Note: every value here is a machine-learned estimate of the named method's result; none was calculated or measured. Some random noise has been added.

If surrogate r2SCAN+rVV10 is used for W(110)/Co-ended CoSi(111) (FeSi structure) with a sheet density of 3.0e14 F atoms per cm² between film and substrate (remark: this method has passed no lab check, and failed one on pairs that react), the resulting relaxed work of separation (cost per unit area of detaching the film, with the impurity on the more favourable face) is about 3.1 J/m2.
Surrogate r2SCAN+rVV10 work of separation (relaxed, with the impurity staying on whichever surface gives the lower energy) for Sc(0001) bonded to TaN-ended Ta2N(11-21) (ε-Fe2N structure) with Al at a coverage of 1.00 ML in between (remark: this method has passed no lab check, and failed one on pairs that react): 3.7 J/m².
Density functional theory with surrogate r2SCAN puts the separation energy per unit area (after relaxation, impurity kept on the side that minimizes the energy) for spinel-type MgAl2O4(001) covered first with 10.0 H atoms per square nanometre and then with RuAl(110) (remark: not checked against measurements) at 0.3 J/m².
The relaxed work of separation for the Rh(111)/Ti-ended Ti3SiC2(0001) (312 MAX structure) interface with a sheet density of 1.8e14 N atoms per cm² (remark: this method has passed no lab check, and failed one on pairs that react), according to surrogate r2SCAN+rVV10, is 5.5 J/m².
For the Au(001)/Si-ended FeSi-type CoSi(111) boundary decorated with 1.1e15 Mn atoms per square centimetre (remark: this method has passed no lab check, and failed one on pairs that react), surrogate r2SCAN+rVV10 gives the work of separation after relaxation as 3.4 J/m².
Next is Pt(111) on SrF2(110) (fluorite structure) with Cr impurities at 1.1e15 cm⁻² between them (remark: this method failed a lab check: a work of adhesion's change between two substrates), where surrogate r2SCAN+rVV10 puts the relaxed work of separation (cost per unit area of detaching the film, with the impurity on the more favourable face) at 1.47 J/m².
Checked the surrogate r2SCAN+rVV10 work of separation after relaxation for the Tl(0001)-on-LiTaO3(10-10) (lithium niobate structure) interface carrying a sheet density of 1.3e15 B atoms per cm² (remark: this method failed a lab check: a work of adhesion's change between two substrates) and got 0.6 J/m².
The predicted relaxed separation work (lower of the values for leaving the impurity on the film or on the substrate) for an interface holding O at an areal density of 7.4 nm^-2 between Zn(0001) and Ti-ended Mn5Si3-type Ti5Si3(10-11) (remark: this method has passed no lab check, and failed one on pairs that react), using surrogate r2SCAN+rVV10, is about 1.0 J/m².
In the surrogate r2SCAN description of 4H-type SiC(10-10) covered first with 9.7e14 N atoms per square centimetre and then with Rh(001) (remark: not checked against measurements), the work of adhesion (energy per area to part the interface into relaxed surfaces, leaving the impurity where the energy is lower) is 3.0 J/m2.
For the Ag(111)/Al-ended Ti2AlC(0001) (211 MAX structure) interface after the addition of 2/3 ML of C (remark: not checked against measurements), surrogate r2SCAN gives the relaxed film-substrate work of separation as about 0.9 J/m².
Within the surrogate r2SCAN+rVV10 approximation, the interfacial work of separation (both surfaces relaxed, impurity retained by the one that binds it more strongly) for Mo-ended CuAl2-type Mo2B(001) coated with TiN(001), with 10.6 atoms of H per square nanometre at the boundary (remark: this method has passed no lab check, and failed one on pairs that react) takes the value 1.10 J/m².
In the surrogate r2SCAN description of the La(111)/Al-ended Ti3AlC2(0001) (312 MAX structure) interface with S at an areal density of 6.6 nm^-2 (remark: not checked against measurements), the relaxed separation work is 1.0 J/m².
Based on surrogate r2SCAN+rVV10, the work of separation after relaxation for V-ended V3Si(001) (A15 structure) coated with Mg(0001), with B at a coverage of 0.83 ML at the boundary (remark: this method has passed no lab check, and failed one on pairs that react) is estimated at about 2.36 J/m2.
Surrogate r2SCAN+rVV10 work of separation after relaxation for an overlayer of Ir(001) on TiO2(100) (rutile structure) with N at a coverage of 0.82 ML at the buried interface (remark: this method failed a lab check: a work of adhesion's change between two substrates): 0.4 J/m2.
We report the surrogate r2SCAN+rVV10 relaxed interfacial work of separation for the W(110)/YF3(001) (β-YF3 structure) interface after the addition of 3.4e14 Cl atoms per square centimetre (remark: this method failed a lab check: a work of adhesion's change between two substrates) as 0.51 J/m².
The surrogate r2SCAN+rVV10 data give the relaxed adhesion energy (work per area to split the interface, minimized over which surface keeps the impurity) for a film of Ca(001) on B-ended ZrB2(0001) (aluminium diboride structure) with 1.3e15 O atoms per square centimetre at the interface (remark: this method has passed no lab check, and failed one on pairs that react) as 0.56 J/m².
